The following values are all machine-learning estimates of the named functional's results, rather than calculations or measurements. Some random noise has been added.

The estimated r2SCAN+rVV10 data give the film-substrate work of separation (including relaxation, with the impurity remaining on the surface where it is more stable) for the Co(0001)/fluorite-type CeO2(111) interface with O at 1/4 monolayer coverage (remark: this method failed a lab check: a work of adhesion's change between two substrates) as 1.15 J/m².
Estimated HSE06 puts the defect-pair binding energy for a defect pair in SiGe, ordered as zinc blende (the real alloy is random) with a single Mg atom replacing Ge next to Li on the Ge sublattice (remark: all defects neutral) at 2.23 eV.
Density functional theory with estimated r2SCAN puts the interfacial dopant segregation energy for the F interstitial at the interface that Ge(110) forms with Ru (hcp) (remark: an idealized interface) at about -1.0 eV.
For the interface segregation energy (lowest-energy interface site minus semiconductor bulk site) for an interface between Zn and SiGe(001) containing a single vanadium interstitial (remark: an idealized interface), the estimated r2SCAN value is about -1.70 eV.
The estimated HSE06 result for the neutral-state binding energy of SiGe (F-43m) with Ba on the Si sublattice sitting right next to one Mn atom in place of a host Si atom is 1.2 eV.
The predicted pair stabilization energy (energy saved by combining two neutral defects into a neutral complex) for the 1NN complex of interstitial Na with substitutional Cl on the O site in SnO, using estimated HSE06, is 0.4 eV.
Modelling a complex of substitutional Fe on the Ge site and the Cu_i defect at nearest-neighbour separation in SiGe (F-43m) (remark: all defects neutral) with estimated HSE06, one finds that the pair binding energy is 1.65 eV.
Checked the estimated r2SCAN+rVV10 work of separation (relaxed, with the impurity staying on whichever surface gives the lower energy) for a film of Al3Sc(111) on rock salt-type HfC(001) with H at a dose of 1.0e15 cm^-2 at the interface (remark: this method has passed no lab check, and failed one on pairs that react) and got 1.4 J/m².
Density functional theory with estimated r2SCAN+rVV10 puts the relaxed work of separation (cost per unit area of detaching the film, with the impurity on the more favourable face) for a layer of Rh(111) on a substrate of corundum-type Al2O3(0001) with 10.2 B atoms per square nanometre sandwiched between them (remark: this method failed a lab check: a work of adhesion's change between two substrates) at 1.6 J/m².
